At the ML-r²SCAN, quasi-harmonic to first order level, orthorhombic LiHf2N3 (No. 71) shows a r²SCAN orientation-averaged coefficient of linear thermal expansion at room temperature of 9.3 ×10⁻⁶ K⁻¹.

According to ML-r²SCAN, quasi-harmonic to first order, rhombohedral SrScMgRuO6 (No. 160) has a r²SCAN orientation-averaged coefficient of linear thermal expansion at room temperature of 7.5 ×10⁻⁶ K⁻¹.

At the ML-r²SCAN, quasi-harmonic to first order level, orthorhombic Ti2NbC3 (No. 28) shows a r²SCAN orientation-averaged coefficient of linear thermal expansion at room temperature of 6.1 ×10⁻⁶ K⁻¹.

According to ML-r²SCAN, quasi-harmonic to first order, rhombohedral Sc2Al17 (No. 166) has a r²SCAN orientation-averaged coefficient of linear thermal expansion at room temperature of 16.1 ×10⁻⁶ K⁻¹.